Within ML-DFT-r2SCAN, Pd₅In₃/AlGaN₂(101̄0) is found to have an interfacial energy of 1.91 J/m^2.
IrTe₂/Si(111) was studied in ML-DFT-r2SCAN, where its interfacial energy equals 0.12 J/m^2.
Sn/CdS(0001) was studied in ML-DFT-r2SCAN, where its interfacial energy equals 0.27 J/m^2.
PtBi₂/AlGaN₂(0001̄) was studied in ML-DFT-r2SCAN, where its interfacial energy equals 2.21 J/m^2.
ErH₂/α-Ga₂O₃(112̄0) was studied in ML-DFT-r2SCAN, where its interfacial energy equals -5.07 J/m^2.
NiSb/6H-SiC(0001) was studied in ML-DFT-r2SCAN, where its interfacial energy equals 1.56 J/m^2.
AuGa₂/InGaAs₂(110) was studied in ML-DFT-r2SCAN, where its interfacial energy equals 0.62 J/m^2.
RhIn/GaN(0001) was studied in ML-DFT-r2SCAN, where its interfacial energy equals 1.67 J/m^2.
ReB₂/InP(110) was studied in ML-DFT-r2SCAN, where its interfacial energy equals 2.52 J/m^2.
Within ML-DFT-r2SCAN, VRh₃/c-BN(110) is found to have an interfacial energy of 3.77 J/m^2.
Within ML-DFT-r2SCAN, YRh₂/AlGaSb₂(110) is found to have an interfacial energy of 0.12 J/m^2.
Pt2Sn3 on InAlAs2(110) was studied in ML-DFT-r2SCAN, where its interfacial energy equals 0.69 J/m^2.
Within ML-DFT-r2SCAN, ScAg/AlGaAs₂(001) is found to have an interfacial energy of -0.72 J/m^2.
Pt2Si on Cd2SeTe(110) was studied in ML-DFT-r2SCAN, where its interfacial energy equals 0.98 J/m^2.
PtGe₂/Ga₂AsP(110) was studied in ML-DFT-r2SCAN, where its interfacial energy equals 0.77 J/m^2.
Within ML-DFT-r2SCAN, IrSi/GaN(0001) is found to have an interfacial energy of 1.48 J/m^2.